Estimates, from a fitted model

# ML-estimated bandgap [electron volts]; ML-estimated formation enthalpy [eV/atom]; ML-estimated atomic volume Ω [Å³ per atom]; ML-estimated polycrystalline shear modulus [GPa]
Na₉Al₄ZnSb₇S₁₀ is 1.74 -0.92 25.6 13.5
Sr0.5Ba0.5Mn2Sb2 is 0.39 -0.59 27.7 22.1
YVS4 is 1.56 -1.42 22.0 21.6
Li0.1Zn0.8Ge1.2Ga0.9N3 is 3.18 -0.49 11.59 100
CsMg₄In₅Te₆Se₆ is 1.87 -0.86 31.5 12.8
Rb₃Tb₃Ge₃P₄S₁₉ is 2.88 -1.09 24.7 15.1
Na₂Ba₅W₃O₁₅ is 3.74 -2.84 14.49 51
Sr₃In₂O₅Cl₂ is 3.67 -2.60 17.02 38.4